Estimated by a model fitted to DFT

compound  symmetry  system  theory  remark  result
monoclinic HfO2  -  complex of Sn on the Hf site and Br on the O site  ML-DFT-HSE06  -  binding energy (positive if they attract) (between neutral defects) 1.23 eV
3C-SiC  -  complex of Nb on the Si site and B on the Si site  surrogate DFT-HSE06  -  binding energy (positive if they attract) (B_Si(-1) + Nb_Si(+1) → B_Si–Nb_Si(0)) 0.64 eV
theta-Al2O3  -  complex of S on the O site and Mg on the Al site  ML-DFT-HSE06  -  binding energy (positive if they attract) (Fermi level at the valence band's top) 3.14 eV
monoclinic ZrO2  P21/c  Si on O's site next to a vacancy of Zr  ML-DFT-HSE06  -  binding energy (positive if they attract) (Si_O(+4) + v_Zr(-4) → Si_O–v_Zr(0)) 5.99 eV
ordered Hf0.5Zr0.5O2  Pc  complex of Fe at an interstitial site and F on the O site, ordered mixed crystal  surrogate DFT-HSE06  -  binding energy (positive if they attract) (F_O(+1) + Fe_i(0) → F_O–Fe_i(+1)) 0.16 eV
alpha-quartz GeO2  -  complex of P on the Ge site and Li on the Ge site  surrogate DFT-HSE06  -  binding energy (positive if they attract) (Li_Ge(+1) + P_Ge(+1) → Li_Ge–P_Ge(+2)) 0.38 eV
cassiterite (SnO2)  -  complex of Cl on the O site and Al on the Sn site  estimated DFT-HSE06  -  binding energy (positive if they attract) (Al_Sn(-1) + Cl_O(+1) → Al_Sn–Cl_O(0)) 1.1 eV
rutile (TiO2)  -  complex of the Ti vacancy and Cl on the O site  estimated DFT-HSE06  -  binding energy (positive if they attract) (Cl_O(+1) + v_Ti(-1) → Cl_O–v_Ti(0)) 1.28 eV
sphalerite (ZnS)  -  complex of Si on the Zn site and S on the Zn site  ML-predicted DFT-HSE06  -  binding energy (positive if they attract) (S_Zn(0) + Si_Zn(+2) → S_Zn–Si_Zn(+2)) 0.46 eV
zinc blende GaAs  -  complex of the Ga vacancy and La on the Ga site  estimated DFT-HSE06  shallow levels aren't counted  transition level above valence band (-1/-2) 0.61 eV
diamond-cubic Ge  Fd-3m  complex of substitutional Pt and substitutional Bi  ML-DFT-HSE06  shallow levels aren't counted  transition level above valence band (0/-1) 0.4 eV
diamond cubic Si  Fd-3m  complex of Cr at an interstitial site and substitutional As  surrogate DFT-HSE06  -  binding energy (positive if they attract) (As_Si(+1) + Cr_i(0) → As_Si–Cr_i(+1)) 0.11 eV
wurtzite GaN  -  complex of Y on the Ga site and Cd on the Ga site  ML-estimated DFT-HSE06  -  binding energy (positive if they attract) (Cd_Ga(0) + Y_Ga(0) → Cd_Ga–Y_Ga(0)) 0.04 eV
bixbyite In2O3  Ia-3  complex of N at an interstitial site and Si on the In site  estimated DFT-HSE06  -  binding energy (positive if they attract) (Si_In(+1) + N_i(+1) → Si_In–N_i(+2)) 0.85 eV
h-BN  -  complex of In on the B site and In on the B site  estimated DFT-HSE06  -  binding energy (positive if they attract) (In_B(0) + In_B(0) → In_B–In_B(0)) -0.07 eV
2H-WSe2  P63/mmc  complex of Li on the W site and I on the Se site  surrogate DFT-HSE06  -  binding energy (positive if they attract) (I_Se(+1) + Li_W(-3) → I_Se–Li_W(-2)) 1.66 eV
zinc blende BAs  -  complex of Ta on the B site and F on the As site  estimated DFT-HSE06  -  binding energy (positive if they attract) (F_As(+1) + Ta_B(+1) → F_As–Ta_B(+2)) 1.58 eV
fluorite CaF2  -  complex of vanadium at an interstitial site and the F vacancy  ML-predicted DFT-HSE06  -  binding energy (positive if they attract) (v_F(+1) + vanadium_i(+2) → v_F–vanadium_i(+3)) -0.85 eV
HfSiO4  I41/amd  P migration by the interstitial mechanism, zircon-type, charge +1  ML-estimated DFT-r2SCAN  -  migration barrier 1.19 eV
α-quartz SiO2  -  complex of interstitial Si and Cu at an interstitial site  ML-DFT-HSE06  -  binding energy (positive if they attract) (Cu_i(+1) + Si_i(+2) → Cu_i–Si_i(+3)) -1.64 eV
InGaZnO4  P2/m  complex of W on the Zn site and S on the O site, ordered mixed crystal  surrogate DFT-HSE06  -  binding energy (positive if they attract) (S_O(0) + W_Zn(+3) → S_O–W_Zn(+3)) -0.04 eV
wurtzite AlN  P63mc  complex of Fe on the Al site and As on the N site  surrogate DFT-HSE06  -  binding energy (positive if they attract) (As_N(+2) + Fe_Al(0) → As_N–Fe_Al(+2)) 1.22 eV
garnet Y3Al5O12  -  As_{i} diffusion, 5+ charge state  ML-estimated DFT-r2SCAN  -  migration barrier 1.82 eV
zinc blende ZnSe  -  Al_{i} diffusion, 1- charge state  ML-DFT-r2SCAN  -  migration barrier 0.96 eV
β-Ga2O3  C2/m  complex of Zn on the Ga site and Re on the Ga site  ML-DFT-HSE06  -  binding energy (positive if they attract) (Re_Ga(+1) + Zn_Ga(-1) → Re_Ga–Zn_Ga(0)) 0.51 eV
rhombohedral LaAlO3  -  complex of Zn on the Al site and C on the O site  surrogate DFT-HSE06  shallow levels aren't counted  transition level below conduction band (+1/-1) 2.38 eV